# Properties predicted by machine learning for known or invented materials (not calculations)

We ran ML-HSE06 with spin–orbit coupling on the Al0.125In0.875As/Al0.9375Ga0.0625As0.25Sb0.75 heterojunction, coherently strained to (001)-oriented InAs (remark: this method failed a lab check) and found that its band offset CBM(Al0.9375Ga0.0625As0.25Sb0.75) − CBM(In0.875Al0.125As) is 1.09 eV. When the CdTe/Zn0.1875Mg0.8125S0.0625Te0.9375 heterojunction, coherently strained to (001)-oriented Hg0.625Zn0.375Te is calculated with ML-HSE06 with spin–orbit coupling (remark: this method failed a lab check), the band offset CBM(Zn0.1875Mg0.8125S0.0625Te0.9375) − CBM(CdTe) is 0.79 eV. We ran ML-HSE06 with spin–orbit coupling on the GaP0.4375As0.5625/Ga0.0625Al0.9375As heterojunction, coherently strained to (001)-oriented GaAs (remark: this method failed a lab check) and found that its band offset CBM(Al0.9375Ga0.0625As) − CBM(GaAs0.5625P0.4375) is -0.13 eV. We ran ML-HSE06 with spin–orbit coupling on the Al0.25In0.75As/Cd0.875Zn0.125S heterojunction, coherently strained to (001)-oriented InP (remark: this method failed a lab check) and found that its band offset CBM(Zn0.125Cd0.875S) − CBM(In0.75Al0.25As) is -0.07 eV. We ran ML-HSE06 with spin–orbit coupling on the Al0.8125In0.1875As/In0.5Al0.5As0.8125P0.1875 heterojunction, coherently strained to (001)-oriented Al0.125Ga0.875Sb (remark: this method failed a lab check) and found that its band offset CBM(In0.5Al0.5As0.8125P0.1875) − CBM(In0.1875Al0.8125As) is -0.18 eV. We ran ML-HSE06 with spin–orbit coupling on Al0.75Ga0.25As/In0.75Al0.25P on Al0.0625Ga0.9375As(001) (remark: this method failed a lab check) and found that its band offset CBM(In0.75Al0.25P) − CBM(Al0.75Ga0.25As) is -0.07 eV. We ran ML-HSE06 with spin–orbit coupling on the Ge/Al0.8125Ga0.1875As0.5Sb0.5 heterojunction, coherently strained to (110)-oriented Ge (remark: this method failed a lab check) and found that its band offset CBM(Al0.8125Ga0.1875As0.5Sb0.5) − CBM(Ge) is -0.15 eV. When the Cd0.625Zn0.375Se/Zn0.6875Cd0.1875Mg0.125Se heterojunction, coherently strained to (001)-oriented In0.25Al0.75As0.25P0.75 is calculated with ML-HSE06 with spin–orbit coupling (remark: this method failed a lab check), the band offset CBM(Zn0.6875Cd0.1875Mg0.125Se) − CBM(Zn0.375Cd0.625Se) is 0.44 eV. We ran ML-HSE06 with spin–orbit coupling on the Ga0.6875In0.3125As/GaP0.125As0.875 heterojunction, coherently strained to (001)-oriented GaAs0.5625P0.4375 (remark: this method failed a lab check) and found that its band offset CBM(GaAs0.875P0.125) − CBM(In0.3125Ga0.6875As) is 0.39 eV. We ran ML-HSE06 with spin–orbit coupling on the CdSe0.0625S0.9375/Ga0.5In0.5As heterojunction, coherently strained to (001)-oriented InP (remark: this method failed a lab check) and found that its band offset CBM(In0.5Ga0.5As) − CBM(CdS0.9375Se0.0625) is -0.06 eV. We ran ML-HSE06 with spin–orbit coupling on Al0.625Ga0.375As0.625Sb0.375/InAs0.4375P0.5625 on In0.25Ga0.75As(001) (remark: this method failed a lab check) and found that its band offset CBM(InAs0.4375P0.5625) − CBM(Al0.625Ga0.375As0.625Sb0.375) is -0.83 eV. When the In0.0625Al0.9375As0.5P0.5/Al0.5In0.5P heterojunction, coherently strained to (110)-oriented GaAs is calculated with ML-HSE06 with spin–orbit coupling (remark: this method failed a lab check), the band offset CBM(In0.5Al0.5P) − CBM(In0.0625Al0.9375As0.5P0.5) is 0.10 eV.